Estimates, from a fitted model

Columns: ML-estimated band-gap energy [electron volts]; ML-estimated bulk modulus [gigapascals]; ML-estimated thermal conductivity [W m⁻¹ K⁻¹]
Ca2Cr7O14: 2.05, 130, 4.30
Rb4Sn(PdI4)3 (space group Pnma, no. 62): 1.00, 14, 0.399
potassium rubidium iridium oxide K3.92Rb0.08IrO4: 1.03, 36, 1.52
CsYS2O6: 5.83, 32, 1.67
Zn3AsS4I: 2.68, 35, 1.09
Rb0.02K0.98Ti2BiO6: 3.30, 100, 1.82
Cu1.95Ag0.05ZnSnS4: 1.49, 70, 3.53
Li0.4Ag0.6InSe2: 1.59, 41, 1.01
P2SF14: 6.85, 9, 1.15
SrMgGeO4: 5.40, 90, 2.73
europium manganese molybdenum oxide EuMn2MoO6: 1.62, 130, 2.36
Ca2GaSbO6: 4.42, 170, 3.94
Ba4ZrIn2Te2Se7: 1.66, 36, 0.500
mercury magnesium oxide Hg0.8Mg0.2O: 2.32, 63, 2.61
Bi3Te3.6S0.4: 0.25, 37, 0.96
Al2O2.91Se0.09: 7.08, 220, 11.2